Estimates for ideal, clean interfaces

Cu3Au-type HfIr3(100)/antifluorite K2Te(110) interface by ML-estimated r2SCAN+rVV10 (remark: this method failed a lab check: work of separation) → interfacial work of separation 1.52 J m-2